A fitted model's guesses for known or invented materials (not simulated directly):

[ML-r2SCAN+rVV10] C₅H₅BaIN₃O (C2/c, No. 15): hole effective mass = 5 m_0
[ML-r2SCAN+U] NaMo(SO₄)₂ (C2/m, No. 12): hole effective mass = 9 m_0
[ML-r2SCAN+rVV10] KCeCl5 (C2/c): hole effective mass = 6 m_0
[ML-r2SCAN+U] Zn3Ti3O8Se2 (P21/m): hole effective mass = 2.2 m_0
[ML-r2SCAN+rVV10] Na₂Y₂PaS₆ (C2/m, No. 12): hole effective mass = 36 m_0
[ML-r2SCAN+U] NaMnScO₃ (R3m, No. 160): hole effective mass = 6 m_0
[ML-r2SCAN+rVV10] C15H16Cl4O (P-1): hole effective mass = 11 m_0
[ML-r2SCAN+U] PaMoO₄ (P2/m, No. 10): hole effective mass = 2.9 m_0
[ML-r2SCAN+U+rVV10] HgF₄ (Pmna, No. 53): hole effective mass = 3 m_0
[ML-r2SCAN] CsCu2H3 (Cmcm): hole effective mass = 1.4 m_0
[ML-r2SCAN+rVV10] BaLa2Pb4Se6S2 (P-1): hole effective mass = 0.6 m_0
[ML-r2SCAN+rVV10] Fr₂AlBr₅ (I4mm, No. 107): hole effective mass = 3.1 m_0
[ML-r2SCAN] LaBi₃S₈ (Cm, No. 8): hole effective mass = 1.1 m_0
[ML-r2SCAN+U+rVV10] MnCdI₃Cl (C2/m, No. 12): hole effective mass = 1.4 m_0
[ML-r2SCAN+rVV10] V₂ZnBi₂O₉ (Cmc2₁, No. 36): hole effective mass = 4 m_0
[ML-r2SCAN+rVV10] C₁₂H₃₀N₂Mg₇ (R3, No. 146): hole effective mass = 9 m_0